These calculated values have been blurred a little, so none is exact.

In approximate HSE06, the ΔE_seg (GaAs bulk → interface) associated with the In0.25Ga0.75As/GaAs(001) heterojunction with an interfacial O_As defect (1.56 x 10^14 cm^-2) is -0.3 eV.
The approximate r2SCAN with HSE06 band edges result for the p-type Schottky barrier height of Co2P on β-Ga2O3 (-201) (remark: this method failed its lab check) is about 2.5 eV.
Entry for Te in place of Ge or Si at the interface of Si on Si0.75Ge0.25(001) (1.66×10¹⁴ per cm²) (remark: the alloy is an ordered stand-in): approximate HSE06 ΔE_seg (Si0.75Ge0.25 bulk → interface) = -0.1 eV.
Property: ΔE_seg (In0.5Ga0.5As bulk → interface); system: Sn in place of Al, Ga or In at the interface of In0.5Al0.5As on In0.5Ga0.5As(001) (1.44×10¹⁴ per cm²); approximate HSE06 value: about 0.1 eV.
This section concerns the In0.25Ga0.75As/GaAs(001) heterojunction with an interfacial C_As defect (1.56 x 10^14 cm^-2), whose ΔE_seg (GaAs bulk → interface) in approximate HSE06 is -0.10 eV.
Modelling diffusion of O-site C via O vacancies in bixbyite diindium trioxide (Ia-3, charge state 0) (remark: r2SCAN's barrier changed by -0.36 eV from the smaller supercell to the larger, so it may not be converged in the cell's size) with approximate r2SCAN, one finds that the migration energy along at least the [1 1 1] direction is about 1.87 eV.
Q: What is the approximate r2SCAN (VASP, unrelaxed, cells: 4, spin orbit: False) bulk-to-site segregation energy for Sb for Si in plane 3 (site 1, with 4 Si as neighbours) at a contact of amorphous Ti0.50Si0.50 on Si, sample 17? A: -0.29 eV.
As for Cu migration by the interstitial mechanism in Si (Fd-3m, diamond-cubic, charge 0, unpaired electrons: 1) (remark: At the lowest form or the saddle a carrier is only weakly bound, and spreads over much of the supercell), the three-dimensional migration energy with approximate r2SCAN comes out at about 0.25 eV.
Going by approximate HSE06, the E_mig along [0 0 1] for Sn migration by the interstitial mechanism in Si2N2O (Cmc21, orthorhombic, charge 0) should be 0.90 eV.
In the case of a film of GaSb (110) (F-43m) on Si3Ge (112) (P-4m2) [diamond structure (110)], the conduction band offset E_c(GaSb) − E_c(Si3Ge) from approximate r2SCAN+rVV10 with HSE06 band edges is about -0.06 eV.
Entry for Sc on Si's site next to Ti on Si's site in 4H-SiC (P63mc) (remark: at or just beyond a band edge in HSE06): approximate HSE06 (+/0) charge transition level above the VBM = 0.31 eV.
In approximate r2SCAN+rVV10 with HSE06 band edges, the valence band offset E_v(ZrO2) − E_v(Bi2Se3O10) associated with a film of ZrO2 (100) (P42/nmc) on Bi2Se3O10 (100) (C2/c) is about 0.7 eV.
For W on InAlP2(001) (remark: this method failed a lab check: a barrier's change between two contacts on one III–V crystal; this method failed a lab check: a barrier's change between two nitrides or other such compounds on Si or Ge), the p-type Schottky barrier height at the approximate r2SCAN with HSE06 band edges level of theory is about 1.0 eV.
The approximate r2SCAN+rVV10 with HSE06 band edges value of the valence band offset E_v(HfSeS) − E_v(Mo0.5W0.5Te2) for a bilayer with MoxW1−xTe2 (x = 0.5) on top of HfSeS (remark: this method failed a lab check: barrier for holes) is -1.41 eV.
